Estimated by a model fitted to DFT

zinc-blende GaAs (F-43m), Hf_Ga-N_As pair | surrogate HSE06 (remark: shallow levels aren't counted) | transition level above valence band (+1/0): 1.19 eV